Surrogate-model predictions

Pm-3m TbZn(100) on P43212 Y2Ge2O7(001) was studied in surrogate r2SCAN+rVV10 (remark: this method failed a lab check: work of separation), where its interface separation energy equals 2.18 J/m2.
CuZn(110) on Ta2Si(101) (CuAl2 structure) was studied in surrogate r2SCAN+rVV10 (remark: this method has passed no lab check, and failed one on pairs that react), where its work of interfacial separation per unit area equals 3.54 J/m2.
Within surrogate r2SCAN+rVV10, P-6m2 WN(10-10) on R-3m RbHoSe2(10-14) (remark: this method failed a lab check: work of separation) is found to have an interface separation energy of 0.52 J/m2.
Within surrogate r2SCAN+rVV10, a film of tetragonal RuO$_{2}$(100) on rhombohedral BiAlO$_{3}$(11-20) (remark: this method failed a lab check: work of separation) is found to have an interface separation energy of 2.63 J/m2.
Within surrogate r2SCAN+rVV10, a film of cubic Cu(110) on tetragonal PdHg(101) is found to have an interface separation energy of 2.55 J/m2.
Within surrogate r2SCAN+rVV10, a film of tetragonal BaNb$_{4}$O$_{6}$(100) on cubic LiF(100) (remark: this method failed a lab check: work of separation) is found to have an interface separation energy of 0.84 J/m2.
Pnma PtSi(101) on P6/mmm CoSn(10-10) was studied in surrogate r2SCAN+rVV10, where its interface separation energy equals 2.97 J/m2.
Within surrogate r2SCAN+rVV10, a film of cubic MgCu$_{2}$(111) on trigonal SrMg$_{2}$N$_{2}$(0001) (remark: this method failed a lab check: work of separation) is found to have an interface separation energy of 1.52 J/m2.
Pm-3m TmMg(100) on Pa-3 FeS2(100) was studied in surrogate r2SCAN+rVV10 (remark: this method failed a lab check: work of separation), where its interface separation energy equals 4.06 J/m2.
Within surrogate r2SCAN+rVV10, Cmcm HfGe2(001) on Pm-3n Nb3Sn(100) is found to have an interface separation energy of 2.95 J/m2.
a film of cubic YNi$_{2}$(111) on cubic HfRu(100) was studied in surrogate r2SCAN+rVV10, where its interface separation energy equals 3.84 J/m2.
Cd(0001) on Mo2N(001) (anti-anatase structure) was studied in surrogate r2SCAN+rVV10 (remark: this method has passed no lab check, and failed one on pairs that react), where its work of interfacial separation per unit area equals 1.85 J/m2.
Co(0001) on GaPO4(01−12) (berlinite structure) was studied in surrogate r2SCAN+rVV10 (remark: this method failed a lab check: a work of adhesion's change between two substrates), where its work of interfacial separation per unit area equals 1.37 J/m2.
Within surrogate r2SCAN+rVV10, cubic Ta(111) grown on cubic Rb₂PtCl₆(111) (remark: this method failed a lab check: work of separation) is found to have an interface separation energy of 1.77 J/m2.
P63/mmc Ru(10-11) on Cmcm NbB(010) was studied in surrogate r2SCAN+rVV10, where its interface separation energy equals 5.45 J/m2.
Within surrogate r2SCAN+rVV10, a film of rhombohedral PtCoO$_{2}$(0001) on cubic Mo$_{3}$Si(111) is found to have an interface separation energy of 5.91 J/m2.
Within surrogate r2SCAN+rVV10, a film of cubic Ca(111) on trigonal Mg$_{3}$Nb$_{6}$O$_{11}$(0001) (remark: this method failed a lab check: work of separation) is found to have an interface separation energy of 1.38 J/m2.
a film of tetragonal In(001) on orthorhombic CaBr$_{2}$(110) was studied in surrogate r2SCAN+rVV10 (remark: this method failed a lab check: work of separation), where its interface separation energy equals 0.24 J/m2.
Within surrogate r2SCAN+rVV10, a film of cubic Ag(100) on cubic LuPd(110) is found to have an interface separation energy of 2.48 J/m2.
Within surrogate r2SCAN+rVV10, a Sr(111)/4H-structured SiC(11−20) stack (remark: this method failed its lab check) is found to have a work of interfacial separation per unit area of 2.12 J/m2.
Pm-3m VTc(110) on Pm-3m ScPd3(100) was studied in surrogate r2SCAN+rVV10, where its interface separation energy equals 3.99 J/m2.
Within surrogate r2SCAN+rVV10, a film of monoclinic MgGeO$_{3}$(110) on hexagonal BN(0001) is found to have an interface separation energy of 0.31 J/m2.
a film of hexagonal ZrB$_{2}$(10-11) on hexagonal HfB$_{2}$(0001) was studied in surrogate r2SCAN+rVV10, where its interface separation energy equals 4.66 J/m2.
Within surrogate r2SCAN+rVV10, a film of hexagonal YGa$_{2}$(0001) on tetragonal TaMoN(001) is found to have an interface separation energy of 1.96 J/m2.
Within surrogate r2SCAN+rVV10, a film of tetragonal BiOF(001) on monoclinic GaTe(20-1) is found to have an interface separation energy of 0.23 J/m2.
Within surrogate r2SCAN+rVV10, a film of cubic KBr(100) on cubic AgCl(110) is found to have an interface separation energy of 0.4 J/m2.
Within surrogate r2SCAN+rVV10, I41md NbP(101) on I-42m Ag2BaGeS4(110) (remark: this method failed a lab check: work of separation) is found to have an interface separation energy of 1.62 J/m2.
a film of orthorhombic LaRh(010) on tetragonal AlInAs$_{2}$(001) [zincblende (100)] was studied in surrogate r2SCAN+rVV10 (remark: this method failed a lab check: work of separation), where its interface separation energy equals 1.94 J/m2.
a film of tetragonal NbIr(110) on cubic ScF$_{3}$(100) was studied in surrogate r2SCAN+rVV10 (remark: this method failed a lab check: work of separation), where its interface separation energy equals 0.89 J/m2.
Within surrogate r2SCAN+rVV10, a film of cubic LaPd$_{3}$(100) on tetragonal ThCl$_{4}$(001) (remark: this method failed a lab check: work of separation) is found to have an interface separation energy of 0.93 J/m2.
a film of cubic Pb(110) on tetragonal W$_{5}$Si$_{3}$(110) was studied in surrogate r2SCAN+rVV10, where its interface separation energy equals 2.09 J/m2.
Within surrogate r2SCAN+rVV10, Fm-3m Co(100) on P42/nmc HfO2(101) (remark: this method failed a lab check: work of separation) is found to have an interface separation energy of 1.49 J/m2.